{"formula": "CoGeTe3", "sg": "R-3", "xc": "ML-r²SCAN+rVV10", "shear elastic modulus [GPa]": 20.4}
{"formula": "CoN4P5", "sg": "P4/m", "xc": "ML-DFT-r2SCAN", "shear elastic modulus [GPa]": 91}